Surrogate-model predictions

alpha-quartz SiO2 (space group P3221), interstitial Na next to interstitial O by ML-HSE06 hybrid DFT → pairing energy for neutral pair from neutral constituents (> 0 is attractive) 4.86 eV
bixbyite Y$_2$O$_3$, H interstitial defect adjacent to a H interstitial defect by surrogate HSE06 hybrid DFT → pairing energy for H$_{\mathrm{i}}^{-1}$ + H$_{\mathrm{i}}^{-1}$ → (H$_{\mathrm{i}}$–H$_{\mathrm{i}}$)$^{-2}$ (> 0 is attractive) -0.29 eV
wurtzite BeO (space group P63mc), F on O's site next to interstitial Co by ML-predicted HSE06 hybrid DFT (remark: shallow levels aren't counted) → charge-state transition level (0/−2) under the CBM 1.64 eV
alpha-quartz GeO$_2$ (space group P3$_1$21), Be substituting for Ge adjacent to P substituting for Ge by surrogate HSE06 hybrid DFT → pairing energy for Be$_{\mathrm{Ge}}^{-2}$ + P$_{\mathrm{Ge}}^{+1}$ → (Be$_{\mathrm{Ge}}$–P$_{\mathrm{Ge}}$)$^{-1}$ (> 0 is attractive) 1.65 eV